At the ML-HSE06 with spin–orbit coupling level, the interface of Ga0.5In0.5P with AlSb0.4375As0.5625 (substrate: In0.375Al0.625As(001)) shows a predicted first layer's gap of 1.52 eV.
At the ML-HSE06 with spin–orbit coupling level, the interface of Ga0.6875Al0.3125As with Ge0.9375Si0.0625 (substrate: Si(001)) shows a predicted first layer's gap of 1.36 eV.
At the ML-HSE06 with spin–orbit coupling level, the interface of In0.5Al0.1875Ga0.3125As with In0.25Al0.75As0.5625Sb0.4375 (substrate: In0.25Ga0.75As(001)) shows a predicted first layer's gap of 0.99 eV.
At the ML-HSE06 with spin–orbit coupling level, the interface of In0.5625Al0.1875Ga0.25As with indium phosphide (substrate: InAs(001)) shows a predicted first layer's gap of 0.519 eV.
At the ML-HSE06 with spin–orbit coupling level, the interface of Ga0.5625In0.4375As with InSb0.5As0.5 (substrate: InP(110)) shows a predicted first layer's gap of 0.59 eV.
At the ML-HSE06 with spin–orbit coupling level, the interface of AlSb0.8125P0.1875 with Ga0.5Al0.5Sb (substrate: CdTe(110)) shows a predicted first layer's gap of 0.549 eV.
At the ML-HSE06 with spin–orbit coupling level, In0.3125Al0.6875As/In0.75Al0.25As0.5625P0.4375 on In0.375Al0.625As(001) shows a predicted first layer's gap of 1.85 eV.
At the ML-HSE06 with spin–orbit coupling level, Si0.09375Ge0.90625/Si on Si0.125Ge0.875(001) shows a predicted first layer's gap of 0.81 eV.
At the ML-HSE06 with spin–orbit coupling level, the interface of zinc sulfide with Al0.5In0.5As (substrate: Zn0.875Mg0.125Se(110)) shows a predicted first layer's gap of 2.42 eV.
According to ML-HSE06 with spin–orbit coupling, the interface of Ga0.875Al0.125As with Al0.25Ga0.75As0.875P0.125 (substrate: In0.25Ga0.75P(001)) has a predicted first layer's gap of 1.55 eV.
At the ML-HSE06 with spin–orbit coupling level, InAs0.75P0.25/InAs on InP(001) shows a predicted first layer's gap of 0.57 eV.
According to ML-HSE06 with spin–orbit coupling, Si0.21875Ge0.78125/Si0.28125Ge0.71875 on Si0.9375Ge0.0625(001) has a predicted first layer's gap of 0.62 eV.
At the ML-HSE06 with spin–orbit coupling level, the interface of aluminum nitride with In0.25Al0.3125Ga0.4375N (substrate: AlN(0001)) shows a predicted first layer's gap of 5.31 eV.
According to ML-HSE06 with spin–orbit coupling, the interface of Al0.0625In0.9375As with AlSb0.6875As0.3125 (substrate: GaAs(001)) has a predicted first layer's gap of 0.487 eV.
According to ML-HSE06 with spin–orbit coupling, the interface of Mg0.9375Cd0.0625Se with In0.5625Al0.4375As0.9375P0.0625 (substrate: AlP0.1875Sb0.8125(110)) has a predicted first layer's gap of 3.13 eV.
According to ML-HSE06 with spin–orbit coupling, In0.9375Al0.0625P/In0.25Al0.75As0.25Sb0.75 on InP(001) has a predicted first layer's gap of 1.47 eV.